K2CO3 (No. 15), N_O, in the growth regime where the defect forms most readily
functional: ML-r2SCAN with HSE06 band edges
remark: further charges may be stable
defect formation energy at mid-gap: 1.79 eV

zinc beryllium telluride ZnBeTe2 (No. 33), Li_Be
functional: an ML model of the study of a defect (r2SCAN, against HSE06's band edges, with one trapped carrier's self-interaction removed)
remark: further charges may be stable
defect formation energy E_f (E_F at midgap, most favorable chemical potentials): -0.37 eV

scandium zinc cadmium oxide Sc6Zn2CdO12 (No. 160), Sc_i, in the growth regime where the defect forms most readily
functional: ML-r2SCAN with HSE06 band edges
remark: further charges may be stable
defect formation energy at mid-gap: 1.83 eV

thorium molybdenum selenide ThMo6Se8 (No. 148), Se_Th, in the growth regime where the defect forms most readily
functional: ML-r2SCAN with HSE06 band edges
remark: further charges may be stable
defect formation energy at mid-gap: 1.58 eV

orthorhombic SnCa2, Bi_Sn, in the growth regime where the defect forms most readily
functional: ML-r2SCAN with HSE06 band edges
remark: further charges may be stable
defect formation energy at mid-gap: 0.13 eV

wakefieldite (VYO4), interstitial vanadium, in the growth regime where the defect forms most readily
functional: ML-r2SCAN with HSE06 band edges
remark: further charges may be stable
defect formation energy at mid-gap: -0.30 eV

PtSi3C4 (No. 121), B_C
functional: an ML model of the study of a defect (r2SCAN+rVV10, against HSE06's band edges, with one trapped carrier's self-interaction removed)
remark: further charges may be stable
defect formation energy E_f (E_F at midgap, most favorable chemical potentials): 1.50 eV

TiCaGe2O6 (No. 14), Ni_Ge, in the growth regime where the defect forms most readily
functional: ML-r2SCAN with HSE06 band edges
remark: further charges may be stable
defect formation energy at mid-gap: 1.72 eV

titanium sulfide TiS2 (No. 166), F_S, in the growth regime where the defect forms most readily
functional: ML-r2SCAN+rVV10 with HSE06 band edges
remark: further charges may be stable
defect formation energy at mid-gap: 0.44 eV

CrO(V2O7) (C2/m), O vacancy, in the growth that favours it most
functional: ML-r2SCAN+rVV10 with HSE06 band edges
remark: further charges may be stable
defect formation energy at mid-gap: -0.67 eV

In4AsP3 (P-43m), C on P's site, in the growth that favours it most
functional: ML-r2SCAN+rVV10 with HSE06 band edges
remark: further charges may be stable
defect formation energy at mid-gap: 2.42 eV

HP2O3 (No. 1), Tb_H, in the growth regime where the defect forms most readily
functional: ML-r2SCAN with HSE06 band edges
remark: further charges may be stable
defect formation energy at mid-gap: 3.87 eV

SrSnP2O8 (No. 15), Si_P
functional: an ML model of the study of a defect (r2SCAN, against HSE06's band edges)
remark: further charges may be stable
defect formation energy E_f (E_F at midgap, most favorable chemical potentials): 0.89 eV

zinc beryllium sulfide ZnBeS2 (No. 160), F_S
functional: an ML model of the study of a defect (r2SCAN, against HSE06's band edges)
remark: further charges may be stable
defect formation energy E_f (E_F at midgap, most favorable chemical potentials): 1.63 eV

GeS2 (No. 199), Se_S
functional: an ML model of the study of a defect (r2SCAN+rVV10, against HSE06's band edges)
remark: further charges may be stable
defect formation energy E_f (E_F at midgap, most favorable chemical potentials): 0.10 eV

BaBPO5 (No. 154), Si_B, in the growth regime where the defect forms most readily
functional: ML-r2SCAN with HSE06 band edges
remark: further charges may be stable
defect formation energy at mid-gap: 1.28 eV

CuSrSeF (No. 129), Cu_Sr, in the growth regime where the defect forms most readily
functional: ML-r2SCAN with HSE06 band edges
remark: further charges may be stable
defect formation energy at mid-gap: 0.67 eV

BiAsSe3 (No. 148), Se_As, in the growth regime where the defect forms most readily
functional: ML-r2SCAN with HSE06 band edges
remark: further charges may be stable
defect formation energy at mid-gap: 0.68 eV

lanthanum oxide La2O3 (No. 206), S_O, in the growth regime where the defect forms most readily
functional: ML-r2SCAN with HSE06 band edges
remark: further charges may be stable
defect formation energy at mid-gap: 1.84 eV

barium strontium oxide BaSr3O4 (No. 65), Pd_i, in the growth regime where the defect forms most readily
functional: ML-r2SCAN with HSE06 band edges
remark: further charges may be stable
defect formation energy at mid-gap: 3.97 eV

CdS (F-43m), Cl on S's site, in the growth that favours it most
functional: ML-r2SCAN with HSE06 band edges
remark: further charges may be stable
defect formation energy at mid-gap: -0.32 eV

magnesium mercury telluride MgHgTe2 (No. 115), La_Hg, in the growth regime where the defect forms most readily
functional: ML-r2SCAN+rVV10 with HSE06 band edges
remark: further charges may be stable
defect formation energy at mid-gap: 1.30 eV

Sr6CaZr(BO3)6 (R-3), Al on Zr's site, in the growth that favours it most
functional: ML-r2SCAN with HSE06 band edges
remark: further charges may be stable
defect formation energy at mid-gap: -0.96 eV

As2S3 (No. 166), Sb_S, in the growth regime where the defect forms most readily
functional: ML-r2SCAN+rVV10 with HSE06 band edges
remark: further charges may be stable
defect formation energy at mid-gap: 1.07 eV

CoCa8Ge7O23 (No. 15), H_i
functional: an ML model of the study of a defect (r2SCAN, against HSE06's band edges, with one trapped carrier's self-interaction removed)
remark: further charges may be stable
defect formation energy E_f (E_F at midgap, most favorable chemical potentials): 0.62 eV

Ca2BiScO6 (P21/c), interstitial Cu
functional: an ML model of the study of a defect (r2SCAN, against HSE06's band edges)
remark: further charges may be stable
defect formation energy E_f (E_F at midgap, most favorable chemical potentials): 2.16 eV

SrP3 (C2/m), interstitial Na, in the growth that favours it most
functional: ML-r2SCAN with HSE06 band edges
remark: further charges may be stable
defect formation energy at mid-gap: 1.14 eV

ZnSiO3 (No. 15), Au_Zn, in the growth regime where the defect forms most readily
functional: ML-r2SCAN with HSE06 band edges
remark: further charges may be stable
defect formation energy at mid-gap: 2.05 eV

TeS2 (C2), interstitial H
functional: an ML model of the study of a defect (r2SCAN+rVV10, against HSE06's band edges)
remark: further charges may be stable
defect formation energy E_f (E_F at midgap, most favorable chemical potentials): 1.35 eV

MgAg2SiSe4 (No. 82), I_i
functional: an ML model of the study of a defect (r2SCAN+rVV10, against HSE06's band edges)
remark: further charges may be stable
defect formation energy E_f (E_F at midgap, most favorable chemical potentials): 2.59 eV

Li6Cu4Be5Sn4SiS20 (I-4), Ni on Cu's site
functional: an ML model of the study of a defect (r2SCAN, against HSE06's band edges)
remark: further charges may be stable
defect formation energy E_f (E_F at midgap, most favorable chemical potentials): 0.59 eV

Al3Ca3SbSi2O14 (No. 150), Fe_i
functional: an ML model of the study of a defect (r2SCAN, against HSE06's band edges)
remark: further charges may be stable
defect formation energy E_f (E_F at midgap, most favorable chemical potentials): 2.38 eV